Rough figures, taken from calculations and perturbed at random

Calculations on interstitial Mn atoms with charge +3 in TiO2 [P42/mnm] (rutile, unpaired electrons: 4) with approximate r2SCAN yield an activation energy for migration (along [0 0 1]) of 0.64 eV.
With approximate HSE06, we obtain for diffusing In interstitials with charge +3 in SiC (3C) a kinetic barrier to long-range diffusion (in all three dimensions) of 3.49 eV.
Calculations on F in interstitial configuration in TaC (rock-salt) with approximate r2SCAN yield a migration barrier (in all three dimensions) of 1.33 eV.
With approximate r2SCAN, we obtain for migration of interstitial indium in CdTe [F-43m] (zinc-blende, charge +1) a diffusion barrier (in all three dimensions) of 1.42 eV.
Calculations on interstitial Br atoms in the -1 charge state in BN [F-43m] (zinc-blende) with approximate r2SCAN yield a rate-limiting migration barrier (in all three dimensions) of 3.77 eV.
Calculations on the Cl_O-V_O pair with charge +3 in SrTiO3 (tetragonal) with approximate r2SCAN (remark: The guest and the vacancy have formal charges of one sign, so they may repel, and be kept together only by the definition) yield a migration enthalpy (in all three dimensions) of 0.7 eV.
Calculations on Co_int with charge +2 in CaF2 (fluorite-type, unpaired electrons: 3) with approximate r2SCAN (remark: By the program's test, r2SCAN's top is a crossing of two electronic states, and not a smooth saddle) yield a rate-limiting migration barrier (in all three dimensions) of 2.82 eV.
Calculations on Ni interstitial, q = 0 in rhombohedral YOF with approximate HSE06 yield a migration enthalpy (within the (0 0 1) plane) of 0.74 eV.